These calculated values have been blurred a little, so none is exact.

The approximate DFT (r2SCAN) number for the activation energy for diffusion of diffusion of Ir-site Pt via Ir vacancies in fcc Ir is 4.6 eV.
Going by approximate DFT (r2SCAN), the interface segregation energy with respect to a bulk-like site in In₀.₅Ga₀.₅As for Bi substituting for As or P at the In₀.₅Ga₀.₅As/InP(001) interface (1.43×10¹⁴ atoms/cm²) should be 0.07 eV.
Question: For diffusion of Hf-site Ta via Hf vacancies in monoclinic HfO₂ (-3 charge state), what is the highest saddle-point energy for solute jumps in approximate DFT (r2SCAN)? Answer: about 3.79 eV.
At the approximate DFT (r2SCAN) level, the upper bound on the 3D migration barrier for diffusion of N-site C via N vacancies in WC-type TaN is 7.40 eV.
The approximate PBE0 data give the association energy (positive = bound) for C_N (q = 0) + V_N (q = +3) ⇌ (C_N–V_N) (q = +3) for a complex of a C-for-N substitution and the N vacancy in sinoite (Si₂N₂O) (remark: C_N–v_N can rearrange into a lower defect; v_N(+3) can rearrange into a lower defect; v_N can rearrange into a lower defect) as about 0.01 eV.
The short answer is that the approximate DFT (r2SCAN) binding energy between a solute atom and a vacancy (positive if favourable) for Ge migration by the vacancy mechanism in Au (Fm-3m, fcc, on Au's site, paired with a vacancy of Au) is 0.19 eV.
In the case of TiO₂(110) [P4₂/mnm] grown on RbLaO₂(10-14), the conduction band discontinuity ΔE_c (positive if higher in TiO₂) from approximate r²SCAN+rVV10 with HSE06 band edges is about -2.21 eV.
The approximate DFT (r2SCAN) functional places the metastable (-3/-2) triple acceptor level above the valence band for a complex of a Ca-for-Hf substitution and a Lu-for-Hf substitution in baddeleyite-type HfO₂ at 0.69 eV.
What does approximate r²SCAN (VASP, relaxed) give for the n-SBH change of the Ge-site Sb impurity in the amorphous overlayer of Ti₀.₅₀(Si,Ge)0.50/Si₀.₅Ge₀.₅ contact sample #11 (site #11, neighbors Ti ×5, Ge ×2, Si ×1)? about -0.02 eV.
The approximate DFT (r2SCAN) data give the upper bound on the migration barrier in the (0 0 1) plane for Asᵢ migration in ordered crystalline InGaZnO₄ (+3 charge state) as about 1.98 eV.
The approximate hybrid DFT (HSE06) functional places the association energy (positive = bound) for neutral pair from neutral constituents for a complex of a N-for-O substitution and a Sc-for-Mg substitution in B1 MgO at 4.24 eV.
Estimated upper bound on the 3D migration barrier for Snᵢ migration in rutile GeO₂ (+2 charge state) (remark: r2SCAN's barrier changed by -0.31 eV from the smaller supercell to the larger, so it may not be converged in the cell's size; In r2SCAN, at the highest saddle, a mostly filled level lies 0.25 eV above the host's conduction edge, so with that method's gap the defect may not hold this charge there) (approximate DFT (r2SCAN)): 2.74 eV.
